Formula & Theory & Remark & DC dielectric constant \\
\hline
amorphous In–Zn–Ga–O (20.7 at.% In, 11 at.% Zn, 10.5 at.% Ga and 57.8 at.% O) & ML-r2SCAN & a learned potential made the glass & 14.4 \\